Learned estimates of DFT results for possibly hypothetical materials (not first-principles results).

Compound	Symmetry	Case	Functional	Remark	Result
K<sub>6</sub>Ti<sub>4</sub>SiS<sub>18</sub>	R3, #146	-	ML-r²SCAN	-	K<sub>0</sub> 19.7 GPa
1L-SnO contacted by Cu<sub>3</sub>Au(111)	-	-	ML-r2SCAN+rVV10	-	unrelaxed separation energy per unit area 1.19 J/m^2
Hg2As3P	Pc	(010) surface	ML-r²SCAN	-	ionization energy 4.86 eV
PrFe<sub>2</sub>Si<sub>2</sub> (praseodymium iron silicide)	I4/mmm, #139	-	ML-r²SCAN	-	Drude plasma energy ħΩ_p 3.58 eV
Zr<sub>12</sub>Mn<sub>8</sub>GaB<sub>12</sub>N<sub>3</sub>	P2, #3	-	ML-r²SCAN	-	shear modulus 140 GPa
In0.1875Ga0.8125As0.3125P0.6875/In0.25Ga0.75As on In0.75Al0.25As(001)	-	-	ML-HSE06 + spin-orbit coupling	this method failed a lab check	VBO (In<sub>0.1875</sub>Ga<sub>0.8125</sub>As<sub>0.3125</sub>P<sub>0.6875</sub> relative to In<sub>0.25</sub>Ga<sub>0.75</sub>As) -0.10 eV
GeSe	R3m, #160	-	ML-r2SCAN+rVV10	-	r2SCAN-BTE orientationally averaged lattice thermal conductivity at 300 K in the isotopically pure limit 4.6 W m-1 K-1
AgSn<sub>4</sub>Te<sub>5</sub> (silver tin telluride)	I4/mmm, #139	(001)-oriented surface	ML-r2SCAN+rVV10	-	surface formation energy 0.35 J/m^2
La12Nb2Sb9Te4	R-3	-	ML-r2SCAN+rVV10	-	Drude plasma energy ħΩ_p 1.38 eV
Nb<sub>5</sub>Sb<sub>4</sub> in contact with InAlAs<sub>2</sub>(110)	-	-	ML-r²SCAN	-	interface energy per unit area 0.93 J/m^2
MnHg<sub>2</sub>Te<sub>2</sub> (manganese mercury telluride)	P-3m1, #164	-	ML-HSE	-	predicted VBM–CBM gap 0.12 eV
Pb2Cu2ZnO2S2	I4/mmm	-	ML-r²SCAN	-	static dielectric constant 71
Y8CN3S4	R-3m	(0001) surface	an ML model of the study of adsorption in HSE06 (starting from r2SCAN's structures)	-	energy of sulfur adsorption with the Heyd–Scuseria–Ernzerhof (HSE06) functional -2.82 eV
melt-quenched amorphous Hf<sub>0.65</sub>W<sub>0.28</sub>Si<sub>0.07</sub>O<sub>2.28</sub>	-	-	ML-r²SCAN	a learned potential made the glass	static k value 14.0
GeSiN<sub>2</sub>	Pna2<sub>1</sub>, #33	-	ML-r2SCANh	without LO-TO splitting	highest Γ-point phonon frequency 1000 cm⁻¹
CsNaHfSe<sub>3</sub> (cesium sodium hafnium selenide)	C2/c, #15	-	ML-r²SCAN	-	r2SCAN-BTE orientationally averaged lattice thermal conductivity at 300 K in the isotopically pure limit 0.70 W m-1 K-1